Learned estimates of DFT results.

Formula  Space group  Method  low-frequency dielectric constant
K2CdSb(SH)S3  No. 2  ML-r2SCAN and r2SCAN+rVV10  8
LiAs2  No. 98  ML-r²SCAN  14
Li2O  No. 225  ML-r2SCANh  7
Y2BaSe4  No. 19  ML-r2SCAN and r2SCAN+rVV10  16
Cu3MgF8  P1  ML-r2SCAN+U and HSE06  5.6
SnGe2Si  I-42d  ML-r²SCAN  17
Na2C2O4  No. 55  ML-r²SCAN  5.2
Ca3Ga2Mo6C3O21  No. 160  ML-HSE  13
Fr2OsI6  P-3m1  ML-r2SCAN+U and HSE06  8
Rb2ZrAs2  No. 72  ML-HSEsol  12
Rb4La3Al5F28  No. 128  ML-r2SCAN0  7
Cu2ZnGeS4  Imm2  ML-r²SCAN  11
Y2(CN2)3  R-3c  ML-r²SCAN  9
Sb2AsIO2  Pnma  ML-r2SCAN and r2SCAN+rVV10  30
SrLa2Fe2O7  No. 8  ML-r2SCAN+U and HSE06  35
Sr3Te2O9  No. 194  ML-HSEsol  16